Surrogate-model predictions for possibly hypothetical materials (not calculations).

| Crystal | Symmetry | Case | Functional | Formation energy [eV] |
|---|---|---|---|---|
| Sc$_2$ZnN | Cmcm, #63 | V$_\text{Zn}^{0}$ center, Zn-rich | ML-DFT-r2SCAN | 1.63 |
| NaMg$_2$VF$_8$ | Cmmm, #65 | v$_\text{V}^{0}$ center, V-rich | ML-DFT-r2SCAN | 8.75 |